Values estimated by a neural network for known or invented materials (not simulated directly):

Zr2Mn2Ir2ZnIn (P-4m2) by ML-r2SCAN → root mean square (RMS) electron velocity on the Fermi surface 2.79 ×10⁵ m/s
MnCuAu4 (P4/mmm) by ML-r2SCAN → root mean square (RMS) electron velocity on the Fermi surface 9.3 ×10⁵ m/s
BaMgAu2Al (I-4m2) by ML-r2SCAN → root mean square (RMS) electron velocity on the Fermi surface 6.10 ×10⁵ m/s
Zr3Au2Sn4 (C2/m) by ML-r2SCAN → root mean square (RMS) electron velocity on the Fermi surface 4.01 ×10⁵ m/s
Co2IrPt3O12 (C2/m) by ML-r²SCAN+U → root mean square (RMS) electron velocity on the Fermi surface 1.54 ×10⁵ m/s
LaGa4Mn (F-43m) by ML-r2SCAN → root mean square (RMS) electron velocity on the Fermi surface 5.29 ×10⁵ m/s
Y3N2Ga (P-3m1) by ML-r2SCAN → root mean square (RMS) electron velocity on the Fermi surface 4.91 ×10⁵ m/s
PrMo6Se8 Chevrel phase by ML-r2SCAN → root mean square (RMS) electron velocity on the Fermi surface 1.51 ×10⁵ m/s